Approximate values: calculated results with some random noise added.

The short answer is that the approximate r²SCAN minimum energy found with respect to the nearest pair for charge -2 and defect–defect distance 4.76 Å for the Al–Al complex (Al$_\text{Sn}$–Al$_\text{Sn}$) in rutile SnO$_2$ (P4$_2$/mnm) is -0.24 eV.
Our approximate r²SCAN (VASP, relaxed, spin orbit: False) estimate of the E$_{seg}$ relative to the bulk for substitutional B on Si site 1 (2 Pt and 2 Si neighbors) in layer 1 of the a-Pt$_{0.50}$Si$_{0.50}$/Si interface (sample 2) is 0.1 eV.
For the E$_{seg}$ relative to the bulk for Ga in a void of the film (site 1, with 1 Ti, 2 Ge and 2 Si as neighbours) at a contact of amorphous Ti0.50(Si,Ge)0.50 on Si0.5Ge0.5, sample 12, the approximate r²SCAN (VASP, relaxed) value is 0.30 eV.
Evaluating the conduction band offset (Si$_{0.3125}$Ge$_{0.6875}$ relative to Si$_{0.5625}$Ge$_{0.4375}$) for the junction between Ge$_{0.4375}$Si$_{0.5625}$ and Ge$_{0.6875}$Si$_{0.3125}$ on a (001) Ge substrate with approximate HSE06 with spin–orbit coupling gives 0.49 eV.
Q: What is the approximate r²SCAN+rVV10 with HSE06 band edges p-SBH for C2/m TiO(20-1) on I-42d MgSiAs2(001) (remark: this method failed a lab check: a barrier's change between two metals on one substrate)? A: about 0.52 eV.
The conduction band offset (YVO$_4$ relative to PbS) for I41/amd YVO4(100) on Fm-3m PbS(111), according to approximate r²SCAN+rVV10 with HSE06 band edges, is 0.70 eV.
The approximate HSE result for the complex binding energy (energy cost of separating the pair) for neutral pair from neutral constituents of the Y–N complex (Y$_\text{Zr}$–N$_\text{O}$) in zircon-type ZrSiO$_4$ is 1.3 eV.
Within approximate HSE, the transfer energy from bulk Si to bulk Ge for an interfacial In_Ge or In_Si defect in the Ge/Si(111) heterostructure (1.95×10¹⁴ cm⁻²) comes to about -0.50 eV.
Our approximate HSE estimate of the segregation energy relative to bulk silicon for an interfacial Bi_Ge or Bi_Si defect in the Ge/Si(110) heterostructure (1.59×10¹⁴ cm⁻²) is about 0.0 eV.
Based on approximate r²SCAN+rVV10, the W$_{sep}$ for the tetragonal In(001)/tetragonal ZnIn$_2$Se$_4$(100) interface (remark: this method failed a lab check: work of separation) is estimated at 0.59 J/m².
For reference, the approximate r²SCAN minimum energy found with respect to the nearest pair for charge -2 and defect–defect distance 4.71 Å for the C–Be complex (C$_\text{As}$–Be$_\text{Al}$) in B3 AlAs is -0.57 eV.
With the approximate r²SCAN+rVV10 with HSE06 band edges functional, the valence band offset (SnF$_3$ relative to SrCN$_2$) for cubic SnF$_3$(111)/rhombohedral SrCN$_2$(01$\bar{1}$2) works out to -2.4 eV.
Approximate HSE | H as an interstitial at the interface of In0.25Ga0.75N on GaN(0001) (2.85×10¹⁴ per cm²) | segregation energy from bulk In$_{0.25}$Ga$_{0.75}$N | -0.1 eV
Result for Sb substituting for Si in plane 3 (site 1, 4 Si neighbors) at the a-Ti$_{0.50}$Si$_{0.50}$/Si interface, sample 17, approximate r²SCAN (VASP, relaxed) level, electron barrier height shift: about -0.5 eV.
